ML estimates for materials that may not exist (not first-principles results).

We ran ML-r²SCAN on DyVO4 (I41/amd) and found that its hole mass is 4 m_e.

When RbNa2PO4 (Pna21) is calculated with ML-r²SCAN (remark: without LO-TO splitting), the highest zone-center phonon is 1076 cm⁻¹.

When Sr₄Y₂Sc₉Pt₆ (P2₁/c) is calculated with ML-r²SCAN, the predicted band gap is 0.0 eV.

We ran ML-r²SCAN on FeAlO₂(OH)₂ (Pmn2₁) (at 300 K) and found that its isotopically pure lattice thermal conductivity is 17 W/(m K).

We ran ML-r²SCAN on the C_La–La_C double antisite in La₃IrC₄ (C2/m) (charge: 0) and found that its energy to exchange two nearby atoms is 7.2 eV.

When a CuZn(110) contact to ML PdSe₂ is calculated with ML-r²SCAN+rVV10 with HSE06 band edges (remark: this method failed a lab check), the electron barrier is 0.9 eV.

We ran ML-RPBE on the (100) surface of Zn2NiIrO6 (P21/c) and found that its adsorption energy of CO by RPBE is -0.8 eV.

When AlGaFe₈SbAsO₁₆ (Pmm2) is calculated with ML-r²SCAN (remark: without LO-TO splitting), the highest zone-center phonon is 766 cm⁻¹.

When the Ga₀.₁₈₇₅In₀.₈₁₂₅As–Ga₀.₆₈₇₅In₀.₃₁₂₅As heterointerface (substrate: Ge(110)) is calculated with ML-HSE06 + SOC (remark: this method failed a lab check), the electron barrier from the first layer into the second is 0.2 eV.

We ran ML-r²SCAN on Y₂Mg₂O₅ (Pnnm) and found that its static dielectric constant is 13.

We ran ML-r²SCAN+rVV10 with HSE06 band edges on NiAl(110) on LiNbO3(11−20) (lithium niobate structure) and found that its electron barrier is 0.7 eV.

When ErCrO₂(OH)₂ (Pm) is calculated with ML-HSE06, on the structure from r²SCAN+U, the electronic permittivity is 3.9.

We ran ML-r²SCAN on a (110)-oriented CaNdInO₄ surface (I4mm) (remark: 4f levels left out) and found that its ionization energy is 5.9 eV.

We ran ML-r²SCAN+rVV10 on a Na₂O(111)/GaSb(110) junction (remark: this method failed a lab check) and found that its work of separation is 0.3 J/m².

We ran ML-HSE on Ba3BeO4 (R-3c) and found that its predicted band gap is 4.1 eV.

We ran ML-HSE on Sb on Ge's site in Be2GeSiP4 (I-4) (remark: further charges may be stable) and found that its transition level above valence band (+1/0) is 1.5 eV.

We ran ML-r²SCAN on Cd-doped Ni at 500 K and found that its free energy of segregation to grain boundaries is -0.7 eV.

We ran ML-r²SCAN+rVV10 with HSE06 band edges on the tetragonal YSi₂(001)/ferroelectric orthorhombic ZrO₂(100) interface (remark: this method failed a lab check) and found that its electron barrier is 1.2 eV.

When amorphous Nb20Te8Se72 is calculated with ML-r²SCAN (remark: a learned potential made the glass), the static dielectric constant is 15.

When KZn₂InO₄ (R3̄m) (temperature: 300) is calculated with ML-r²SCAN, the mean lattice thermal conductivity with one isotope of each element at 300 K by the Boltzmann equation in r2SCAN is 13 W/(m K).

When ZrTa₂Sn (Cmcm) is calculated with ML-r²SCAN, the formation energy is -0.3 eV per atom.

We ran ML-r²SCAN+rVV10 on a-In-Sn-Zn-O (cation ratio In:Sn:Zn = 40:35:25) (remark: a learned potential made the glass) and found that its density is 6.6 g/cm³.

We ran an ML model of the study of a defect (r²SCAN+rVV10, against HSE06's band edges) on the point defect Al_Zn in Sr₂ZnHfSe₅ (Cmc2₁) (remark: further charges may be stable) and found that its defect's formation energy in mid-gap, under the growth that favours it is -0.5 eV.

When the Ge–Ge₀.₄₀₆₂₅Si₀.₅₉₃₇₅ heterointerface (substrate: Si₀.₅₃₁₂₅Ge₀.₄₆₈₇₅(001)) is calculated with ML-HSE06 + SOC (remark: this method failed a lab check), the electron barrier from the first layer into the second is -0.3 eV.